Surrogate-model predictions

{"compound": "F-43m ZnTe(110) on Fd-3m CoCr2O4(110)", "method": "ML-r2SCAN+rVV10", "work of separation [J/m²]": 1.13}
{"compound": "hexagonal Ta2AlC(0001) on a trigonal tin diselenide (0001) substrate", "method": "ML-r2SCAN+rVV10", "remark": "this method failed a lab check: work of separation", "work of separation [J/m²]": 3.64}
{"compound": "P-6m2 TaN(11-20) on Fm-3m VH2(110)", "method": "ML-r2SCAN+rVV10", "work of separation [J/m²]": 3.16}
{"compound": "hexagonal zinc oxide (0001)A on a hexagonal aluminum nitride (0001)A substrate", "method": "ML-r2SCAN+rVV10", "work of separation [J/m²]": 3.3}
{"compound": "D03 LaMg3(100) on a tetragonal MnIr(112) substrate", "method": "ML-r2SCAN+rVV10", "work of separation [J/m²]": 3.15}
{"compound": "potassium(110) in contact with MoSi-ended trimolybdenum silicide (001)", "method": "ML-r2SCAN+rVV10", "remark": "this method has passed no lab check, and failed one on pairs that react", "work of separation [J/m²]": 1.07}
{"compound": "cubic indium phosphide (110) on a rhombohedral RbLuSe2(10-14) substrate", "method": "ML-r2SCAN+rVV10", "work of separation [J/m²]": 0.61}
{"compound": "MoSi2-type TaNi2(001) on an orthorhombic dicobalt silicide (100) substrate", "method": "ML-r2SCAN+rVV10", "work of separation [J/m²]": 5.3}